ML-DFT (r2SCAN) gives a dilute solid solution of nickel in iridium (No. 225) a solution energy relative to the elemental solute of 0.2 eV. ML-DFT (r2SCAN) gives a dilute solid solution of sodium in silver a solution energy relative to the elemental solute of 0.0 eV.